Tl(IO3)3 (R-3), (3-2-12) surface / ML-r2SCAN / ionization potential (IP) 7.27 eV